According to ML-r²SCAN, tetragonal Hf2Mg3O7 in I4/mmm has a high-frequency dielectric constant ε∞ of 3.74.

According to ML-r²SCAN, rhombohedral AlGaSe6Zn3 in R3 has a high-frequency dielectric constant ε∞ of 6.16.

According to ML-r²SCANh, TlAgPbAs2S5 in P-1 has a high-frequency dielectric constant ε∞ of 7.50.

According to ML-r²SCAN and r²SCAN+rVV10, tetragonal In2MgPo4 in I-4 has a high-frequency dielectric constant ε∞ of 10.3.

According to ML-r²SCAN, monoclinic Li3Mg2N8NaZr4 in C2 has a high-frequency dielectric constant ε∞ of 7.29.

According to ML-r²SCAN, orthorhombic Cl5LaTl2 in Pnma has a high-frequency dielectric constant ε∞ (r2SCAN) of 3.91.

At the ML-HSE level, hexagonal O9Ra3SrTa2 in P6_3/mmc shows a high-frequency dielectric constant ε∞ of 3.66.

At the ML-r²SCAN level, Tl2PaF7 in C2/c shows a high-frequency dielectric constant ε∞ of 3.19.